| crystal | space group | method | estimated band gap E$_{g}$ [eV] |
|---|---|---|---|
| BiCr$_{3}$Mn$_{2}$O$_{8}$ | R$\bar{3}$m, rhombohedral | ML-hybrid DFT (HSE06) | 3.01 |
| CaF$_{4}$La$_{2}$O$_{4}$ | P2, monoclinic | ML-hybrid DFT (HSE06) | 5.44 |
| B$_{2}$N$_{2}$Se | P2$_{1}$, monoclinic | ML-hybrid DFT (HSE06) | 2.41 |
| Fr$_{2}$Po$_{2}$Zn | C2/m, monoclinic | ML-hybrid DFT (HSE06) | 1.59 |
| ordered In$_{2}$Se$_{2.5}$Te$_{0.5}$ | F222, orthorhombic | ML-hybrid DFT (HSE06) | 1.22 |
| Hf$_{3}$Pt$_{4}$S$_{14}$ | P$\bar{3}$, trigonal | ML-hybrid DFT (HSE06) | 1.67 |
| Ba$_{2}$BrFO | Cmme, orthorhombic | ML-hybrid DFT (HSE06) | 4.28 |
| HfMnO$_{6}$V$_{2}$ | P1, triclinic | ML-hybrid DFT (HSE06) | 2.58 |
| CaGa$_{2}$O$_{6}$Si | C2/c, monoclinic | ML-QSGW | 7.83 |
| O$_{15}$Pb$_{16}$Pd | Cm, monoclinic | ML-HSE06+D3 | 1.94 |
| FePu$_{2}$RbS$_{4}$ | Cmcm, orthorhombic | ML-hybrid DFT (HSE06) | 0.05 |
| Sr2Cd5Sn3S5 | P21 | ML-hybrid DFT (HSE06) | 0.81 |
| HfO$_{32}$Sn$_{3}$Zr$_{12}$ | I$\bar{4}$3m, cubic | ML-hybrid DFT (HSE06) | 5.38 |
| Ca$_{2}$Ge$_{3}$Mg$_{2}$O$_{12}$Th | I4$_{1}$/acd, tetragonal | ML-hybrid DFT (HSE06) | 5.22 |
| Au$_{2}$CaO$_{6}$ | P$\bar{3}$1m, trigonal | ML-hybrid DFT (HSE06) | 2.93 |
| Cu$_{3}$ScTe$_{3}$ | Imm2, orthorhombic | ML-DD-r2SCANH with spin-orbit coupling | 0.99 |